Source of all values: a machine-learned model estimating the named method's output, not calculations or measurements. Some random noise has been added.

With the ML-HSE functional, the binding energy (positive if they attract) (between neutral defects) for the niobium-iron pair (Nb(i)–Fe(B)) in hexagonal BN works out to 3.0 eV.
Within the ML-HSE approximation, the defect-defect binding energy for single-layer WS2 with a vacant S site sitting right next to silver at a site normally held by W (remark: all defects neutral) takes the value 1.94 eV.
The ML-HSE number for the neutral-pair binding energy (positive when the pair is more stable than its separate neutral parts) of one tellurium atom in place of a host Se atom and arsenic on the Se sublattice in adjacent positions in the single-layer MoSe2 lattice is about 0.7 eV.
The binding energy (positive if they attract) (between neutral defects) for the B-B pair (Bᵢ–Bᵢ) in HfO₂ (#29), according to ML-HSE, is -0.4 eV.
In ML-HSE, the binding energy E_b (energy released on pairing) for neutral defects associated with the antimony-silicon pair (Sb_{Al}–Si_{O}) in rhombohedral AlLaO3 is 3.8 eV.
For a vacancy of Sb next to interstitial Mn in zinc-blende GaSb (F-43m), the ML-HSE binding energy of the complex (positive = bound) for neutral defects is 2.7 eV.
In this work, the binding energy (positive if they attract) (between neutral defects) for the Co<sub>Zr</sub>–Cu<sub>Zr</sub> pair in ordered Hf<sub>0.5</sub>Zr<sub>0.5</sub>O<sub>2</sub> (Pc, atomically ordered alloy) at the ML-HSE level is 0.1 eV.
In ML-HSE, the binding energy of the complex for neutral pair from neutral constituents (energy released on pairing) associated with Hf replacing Si paired with Zn in an interstitial position in 4H-silicon carbide is 0.8 eV.
